crystal  symmetry  method  resistivity times mean free path [×10⁻¹⁶ Ω m²]
trigonal yttrium zirconium scandium nitride Y₂Zr₂Sc₃N₄  P3m1, no. 156  ML-DFT-r2SCAN  32.4
ZrNiAuSi2  I-4m2  ML-DFT-r2SCAN  18.7